# Output of a DFT surrogate for possibly hypothetical materials

ML-HSE run on monoclinic Na₂EuIO₆ [P2₁/c] finished: electronic permittivity = 3.39